# Estimates from a network trained on simulations (not calculations)

SnSe3 in P1 by ML-r2SCAN+rVV10 → ΔE_f -0.24 eV/atom
Ti11Tl2Cr2Fe2S8 in P21/m by ML-DFT-r2SCAN → ΔE_f -1.02 eV/atom
orthorhombic Ti2Ru3As3 in Immm, orthorhombic by ML-DFT-r2SCAN → ΔE_f -0.53 eV/atom
orthorhombic CdZnSb2 in Pca21, orthorhombic by ML-DFT-r2SCAN → ΔE_f -0.05 eV/atom
tetragonal Ce4ScGa in P4/mmm, tetragonal by ML-DFT-r2SCAN → ΔE_f -0.17 eV/atom
monoclinic Nb4O5N3 in Cm, monoclinic by ML-DFT-r2SCAN → ΔE_f -2.15 eV/atom
triclinic RbAc2AlS5 in P1, triclinic by ML-r2SCAN+rVV10 → ΔE_f -2.09 eV/atom
triclinic Ba7CaSm4Mg4N12 in P-1, triclinic by ML-DFT-r2SCAN → ΔE_f -0.98 eV/atom
triclinic C14H6Br2O2 in P-1, triclinic by ML-r2SCAN+rVV10 → ΔE_f -0.03 eV/atom
tetragonal PtGa5 in I4/mcm, tetragonal by ML-DFT-r2SCAN → ΔE_f -0.29 eV/atom
tetragonal Cu5Sb2 in I4/m, tetragonal by ML-DFT-r2SCAN → ΔE_f 0.10 eV/atom
triclinic In2Nb2F13 in P-1, triclinic by ML-DFT-r2SCAN → ΔE_f -3.03 eV/atom